Estimated by a model fitted to DFT

zinc-blende ZnS, bismuth hopping between interstitial positions, -1 charge state by ML-estimated r²SCAN -> migration barrier 0.96 eV
4H-SiC, iron hopping between interstitial positions, +3 charge state by ML-estimated HSE -> migration barrier 2.91 eV
rutile TiO2, oxygen-vacancy-assisted migration of oxygen-site bromine, +3 charge state by ML-estimated r²SCAN -> migration barrier 1.81 eV
zinc-blende BN, boron-vacancy-assisted migration of boron-site rhenium, +1 charge state by ML-predicted HSE -> migration barrier 3.95 eV
bulk 2H-MoS2, tungsten hopping between interstitial positions, +2 charge state by estimated HSE -> migration barrier 1.37 eV
wurtzite ZnO, cobalt hopping between interstitial positions, +1 charge state by ML-HSE -> migration barrier 0.74 eV
corundum Al2O3, iron hopping between interstitial positions, neutral by ML-predicted r²SCAN -> migration barrier 2.04 eV
GeO2 (P42/mnm), As migration by the interstitial mechanism, rutile, charge +3 by ML-r²SCAN -> migration barrier 1.81 eV
β-Ga2O3, palladium hopping between interstitial positions, neutral by ML-HSE -> migration barrier 0.33 eV
Ge (Fd-3m), K migration by the interstitial mechanism, diamond-cubic, charge +1 by ML-HSE -> migration barrier 1.38 eV
wurtzite BeO, beryllium-vacancy-assisted migration of beryllium-site molybdenum, -2 charge state by ML-estimated r²SCAN -> migration barrier 2.47 eV
ordered ferroelectric Hf0.5Zr0.5O2, copper hopping between interstitial positions, +2 charge state by estimated HSE -> migration barrier 1.83 eV
orthorhombic Si2N2O, arsenic hopping between interstitial positions, neutral by surrogate HSE -> migration barrier 0.8 eV
zinc-blende ZnTe, silicon hopping between interstitial positions, +2 charge state by ML-r²SCAN -> migration barrier 0.71 eV
Cu2O (Pn-3m), Al migration by the interstitial mechanism, cuprite, charge +1 by surrogate r²SCAN -> migration barrier 1 eV
rhombohedral LaAlO3, sulfur hopping between interstitial positions, +2 charge state by surrogate HSE -> migration barrier 1.75 eV